Predictions of a model fitted to DFT for known or invented materials:

We ran ML-HSE06 on GeLuMgTaO6 in Pc and found that its predicted band-gap energy is 3.64 eV.
When Sr$_{3}$HfSn$_{4}$WSe$_{6}$S$_{6}$ in P2$_{1}$, no. 4 is calculated with ML-GW (G0W0 from HSE06), the predicted band-gap energy is 1.50 eV.
We ran ML-HSE06 on CaBeSi in F$\bar{4}$3m, no. 216 and found that its predicted band-gap energy is 0.40 eV.
When Hg$_{2}$P in P6$_{3}$/mmc, no. 194 is calculated with ML-HSE06, the predicted band-gap energy is 0.00 eV.
When MgBeCd$_{6}$HgTe$_{9}$ in Pm, no. 6 is calculated with ML-G0W0 with spin-orbit coupling, the predicted band-gap energy is 1.68 eV.
We ran ML-HSE06 on As$_{2}$PH$_{5}$Se$_{6}$O$_{4}$ in P$\bar{1}$, no. 2 and found that its predicted band-gap energy is 2.70 eV.
When RaNi$_{2}$Fe$_{2}$O$_{7}$ in I4/mmm, no. 139 is calculated with ML-HSE06, the predicted band-gap energy is 0.00 eV.
We ran ML-HSE06 on TbEr$_{3}$Br$_{6}$ in P2/m, no. 10 (remark: 4f levels left out) and found that its predicted band-gap energy is 0.88 eV.
When La3B2 in P21/m is calculated with ML-HSE06, the predicted band-gap energy is 0.00 eV.
We ran ML-HSE06 on Ca$_{9}$Mn$_{3}$AlSb$_{3}$As$_{6}$ in Pnma, no. 62 and found that its predicted band-gap energy is 0.75 eV.
We ran ML-GW (G0W0 from r²SCAN) on Li$_{2}$Te (lithium telluride) in Fm$\bar{3}$m, no. 225 and found that its predicted band-gap energy is 4.29 eV.
When KNaSr$_{2}$H$_{6}$ in P$\bar{6}$, no. 174 is calculated with ML-HSE06, the predicted band-gap energy is 4.39 eV.